Formula, Symmetry, Case, Method, Energy to exchange two nearby atoms [eV]
Sn2As2S5, P-3m1, "As and S on each other's sites, charge: 0", ML-r2SCAN+rVV10, 0.70
Ta₂SiO₅, No. 70, "Si and Ta on each other's sites, charge: 0", ML-r2SCAN+U, 3.52
CaNi₂Ge₂, No. 139, "Ge and Ni on each other's sites, charge: 0", ML-DFT (r2SCAN), 1.76
Zn2SiS3, Cmc21, "Zn and Si on each other's sites, charge: 0", ML-DFT (r2SCAN), 1.48
VMoIr₂, No. 123, "Ir and Mo on each other's sites, charge: 0", ML-DFT (r2SCAN), 0.76
Rh3PtGa, C2/c, "Rh and Ga on each other's sites, charge: 0", ML-DFT (r2SCAN), 0.30
LaRuAl, No. 129, "Ru and Al on each other's sites, charge: 0", ML-DFT (r2SCAN), 2.38
NaTi5O4, P63mc, "O and Ti on each other's sites, charge: 0", ML-DFT (r2SCAN), 5.91
TiCoN₂, No. 194, "Co and Ti on each other's sites, charge: 0", ML-DFT (r2SCAN), 1.16
CBi2, Pc, "C and Bi on each other's sites, charge: 0", ML-DFT (r2SCAN), 4.19
Ca₃Ga₄O₉, No. 35, "Ca and Ga on each other's sites, charge: 0", ML-DFT (r2SCAN), 2.09
Na₂₁Al₄₀, No. 157, "Al and Na on each other's sites, charge: 0", ML-DFT (r2SCAN), 0.62